Q: What does ML-r²SCAN give for Ca5YMg2Zn6 in P-1?
A: The interband ε2 (1.25 eV) is 25.2.